Machine-learning estimates, not calculations

P4/mmm CoPt(101) on R-3m RbLaS2(10-14); estimated r2SCAN+rVV10 (remark: this method failed a lab check: work of separation); work of separation: 1.1 J/m²